ML estimates for materials that may not exist.

CsK<sub>2</sub>NaRe<sub>4</sub>Te<sub>8</sub>Se<sub>2</sub> [#146] by ML-r²SCAN+rVV10 -> estimated band gap 1.24 eV
LiTa<sub>5</sub>Co<sub>6</sub>Rh<sub>4</sub>W<sub>2</sub> [#71], (323) slab by ML-DFT (r2SCAN) -> surface energy γ 2.70 J m-2